Rough figures, taken from calculations and perturbed at random.

In this work, the transition level above valence band (-2/-3) for an aluminum–vacancy defect pair (Al_Ga–V_In) in InGaZnO4 (P2/m, no. 10, long-range-ordered alloy) (remark: Al_Ga–v_In(-2) can rearrange into a lower defect; Al_Ga–v_In can rearrange into a lower defect) at the approximate PBE0 level is about 2.1 eV.
In the case of a carbon–vacancy defect pair (C_N–V_N) in hexagonal BN (remark: C_N–v_N(0) has rearranged away from the named sites; C_N–v_N(-1) has rearranged away from the named sites), the transition level above valence band (0/-1) from approximate DFT (r2SCAN) is about 4.06 eV.
We report the approximate PBE0 transition level above valence band (-1/-2) for a lithium–scandium defect pair (Li_Al–Sc_Al) in AlN as about 2.3 eV.
Question: For Al on La's site next to F on O's site in hexagonal La2O3 (P-3m1) (remark: a level of Al_La–F_O(-1) may be missing), what is the transition level above valence band (0/-1) in approximate hybrid DFT (HSE06)? Answer: 5.08 eV.
